README: all listed values are machine-learned estimates of what the stated method would give and should not be cited as calculations or measurements. Some random noise has been added.

When the (Hᵢ + Naᵢ) complex in 2H-MoS₂ (P6₃/mmc) is treated with surrogate HSE06, the binding energy Eb (positive = bound) for neutral defects is 0.8 eV.
When rock salt-type ZrN (001) coated with Sn (100), with 2.9e14 atoms/cm² of titanium at the boundary (remark: this method has passed no lab check, and failed one on pairs that react) is treated with surrogate r²SCAN+rVV10, the relaxed work of separation (cost per unit area of detaching the film, with the impurity on the more favourable face) is 2.1 J/m².
Entry for the Ag$_{\mathrm{Sn}}$–H$_{\mathrm{O}}$ pair in cassiterite (tin(IV) oxide): surrogate HSE06 association energy (neutral defects, energy released on pairing) = about 1.91 eV.
Estimated segregation energy (minimum dopant energy over interface sites minus its energy within the semiconductor) for interstitial chromium in the interfacial region of TiOs (relaxed from COD 1537945)/Si (111) (remark: an idealized interface) (surrogate r2SCAN): about -1.9 eV.
The surrogate HSE06 number for the binding energy (positive if they attract) (between neutral defects) of F on O's site next to Zn on Hf's site in HfZrO4 (Pc, an ordered alloy) is 5.2 eV.
